Neural-network predictions for possibly hypothetical materials (not simulated directly)

Compound & Symmetry & Case & Method & Remark & Result \\
\hline
La2Se3 & P63cm & (10-10) surface & ML-r2SCAN+rVV10 & - & E$_{vac}$ − E$_{VBM}$ 5.20 eV \\
BNH$_{3}$F$_{3}$ & Pbca, #61 & oxygen on the fluorine site, at the defect's most favorable μ limit & ML-r2SCAN with HSE06 band edges & further charges may be stable & defect formation energy E^f for a mid-gap Fermi level 1.70 eV \\
aluminium monoselenide (AlSe) & R$\bar{3}$m, #166 & (0001) slab & ML-r2SCAN+rVV10 & - & E$_{vac}$ − E$_{VBM}$ 5.70 eV \\
ScPt$_{3}$ contact on O-terminated diamond (110) & - & - & ML-r2SCAN with HSE06 band edges & this method failed a lab check & electron Schottky barrier 3.65 eV \\
non-crystalline lanthanum tantalum titanium germanium oxide (La$_{0.44}$Ta$_{0.3}$Ti$_{0.13}$Ge$_{0.13}$O$_{1.93}$) & - & - & ML-r2SCAN with HSE06's shift & a learned potential made the glass; this method failed a lab check & estimated E$_{g}$ (Tauc) 4.77 eV \\
NiTiB$_{3}$(010) slab & Cmcm, #63 & - & ML-RPBE & - & RPBE E$_{ad}$(OH) -0.07 eV \\
NiYZnF$_{7}$ & P$\bar{1}$, #2 & - & ML-r2SCAN+rVV10 & - & estimated VBM–CBM gap 3.71 eV \\
BAs (100) with a ZnSiN$_{2}$ (010) overlayer & - & - & ML-r2SCAN+rVV10 & this method failed a lab check & interface separation energy 2.65 J m-2 \\
TaNi$_{2}$ contact on Si (110) & - & - & ML-DFT-r2SCAN & - & interfacial energy 0.04 J m-2 \\
In$_{3}$Cd$_{6}$La$_{2}$ & P$\bar{6}$2m, #189 & - & ML-DFT-r2SCAN & - & r2SCAN plasma frequency 3.01 eV \\
MgBaSe$_{2}$ & Cmcm, #63 & - & ML-r2SCAN+rVV10 & - & hole mass 0.80 mₑ \\
monolayer antimonene on Pd(111) & - & - & ML-r2SCAN+rVV10 with HSE06 band edges & this method failed a lab check & electron Schottky barrier 1.01 eV \\
GeSn (Sn fraction 0.09375)–AlSb heterointerface on ZnS$_{0.4}$Te$_{0.6}$(110) & - & - & ML-HSE06 with spin–orbit coupling & this method failed a lab check & conduction band offset ΔE$_{c}$ (positive if lower in the first layer) 0.45 eV \\
Tc$_{3}$Al/a-HfO$_{2}$ & - & - & ML-DFT-r2SCAN & a learned potential made the glass & rigid work of separation 2.43 J m-2 \\
Ba3AsBO3 & P63/mmc & - & ML-r2SCAN+rVV10 & - & E$_{form}$ -2.60 eV atom⁻¹ \\
non-crystalline aluminum silicon yttrium oxide (Al$_{0.46}$Si$_{0.37}$Y$_{0.17}$O$_{1.685}$) & - & - & ML-DFT-r2SCAN & a learned potential made the glass & estimated band gap including tail states 4.51 eV \\
Rb$_2$CaPbF$_6$ & #225 & - & ML-DFT-r2SCAN & - & electron effective mass m* 1.04 mₑ \\
HgAgSBr & Pmn2$_{1}$, #31 & - & ML-r2SCAN+rVV10 & - & hole mass 1.38 mₑ \\
CdZnMg$_{2}$F$_{8}$(10$\bar{1}$3) slab & P$\bar{6}$2c, #190 & from the bulk band edges & ML-DFT-r2SCAN & - & E$_{vac}$ − E$_{VBM}$ 9.12 eV \\
Ag$_{2}$Ca$_{2}$TeSF$_{2}$ & P2$_{1}$, #4 & - & ML-DFT-r2SCAN & - & hole mass 0.82 mₑ \\
WCuGdKO$_{6}$ & P2$_{1}$, #4 & - & ML-DFT-r2SCAN & - & estimated VBM–CBM gap 1.24 eV \\
amorphous Ti51Si49 oxide & - & - & ML-DFT-r2SCAN & a learned potential made the glass & estimated band gap including tail states 3.14 eV \\
Pt$_{3}$MgO$_{6}$ & Cmmm, #65 & neutral magnesium vacancy, μ_Mg at the Mg-rich limit & ML-DFT-r2SCAN & - & formation enthalpy 5.54 eV \\
LaAlO$_{3}$–Ca$_{0.5}$Pb$_{0.5}$Hf$_{0.5}$Ti$_{0.5}$O$_{3}$ heterointerface on YAlO$_{3}$(001) & - & - & an ML model of a dielectric-dependent hybrid with spin–orbit coupling & this method failed a lab check & conduction band offset ΔE$_{c}$ (positive if lower in the first layer) -1.19 eV \\
NbLiSiO$_{5}$ & P2$_{1}$/c, #14 & - & ML-r2SCAN+U & - & shear modulus of elasticity 61 GPa \\
Th$_{3}$CaC$_{2}$ & I4/mmm, #139 & neutral carbon vacancy, μ_C at the C-rich limit & ML-DFT-r2SCAN & - & formation enthalpy 1.64 eV \\
amorphous Ge35Se55S10 & - & - & ML-r2SCAN+D3 & a learned potential made the glass & energy of formation -0.19 eV atom⁻¹ \\
La5Ni3AgSb9 & P-4m2 & (110) surface & ML-r2SCAN+rVV10 & - & surface energy per unit area 1.00 J m-2 \\
Nb$_{3}$SeBr$_{7}$ & Cm, #8 & - & ML-r2SCAN and r2SCAN+rVV10 & - & electronic part of the relative permittivity (ε$_{el}$) 6.64 \\
non-crystalline GeSrON (24.9 at.% Ge, 18 at.% Sr, 36 at.% O and 21.1 at.% N) & - & - & an ML model of a learned potential & - & specific mass 4.25 g/cc \\
InHf6C3 & P21/m & (201) surface & ML-DFT-r2SCAN & - & WF 3.98 eV \\
TiN (001)/C-ended Ti$_{3}$AlC (111) stack & - & - & ML-r2SCAN+rVV10 & this method failed a lab check & work of interfacial separation per unit area 2.69 J m-2 \\